At the ML-HSE06+SOC level, an In0.375Ga0.625As0.375Sb0.625/GaAs1−xSbx (x = 0.875) heterostructure on a (001) GaAs substrate (remark: this method failed a lab check) shows an electron barrier from In0.375Ga0.625As0.375Sb0.625 into GaAs0.125Sb0.875 of 0.3 eV.